Estimates for ideal, clean interfaces

Q: What does ML-predicted r2SCAN+rVV10 give for CuSe2 (010)/NbRu (101)?
A: The work of separation per unit area is 3.19 J m⁻².

Q: What does ML-predicted r2SCAN+rVV10 give for NbIr3 (111)/ScB2 (10-11)?
A: The work of separation per unit area is 3.99 J m⁻².

Task: estimate the ML-predicted r2SCAN+rVV10 result for Pm-3m TiRu(100) on Im-3m Li(110).
Answer: work of separation per unit area 2.57 J m⁻²

Task: estimate the ML-predicted r2SCAN+rVV10 result for Mo5Si3 (101)/TaON (100) (remark: this method failed a lab check: work of separation).
Answer: work of separation per unit area 2.12 J m⁻²

Q: What does ML-predicted r2SCAN+rVV10 give for YAlO3 (001)/BaAu2P4 (001)?
A: The work of separation per unit area is 0.81 J m⁻².

Task: estimate the ML-predicted r2SCAN+rVV10 result for Sn (100)/SrHg (100).
Answer: work of separation per unit area 1.54 J m⁻²

Task: estimate the ML-predicted r2SCAN+rVV10 result for LaNi2 (111)/TiW (100) [bcc (100)].
Answer: work of separation per unit area 2.84 J m⁻²

Task: estimate the ML-predicted r2SCAN+rVV10 result for TiB (101)/Ti2O (0001).
Answer: work of separation per unit area 5.34 J m⁻²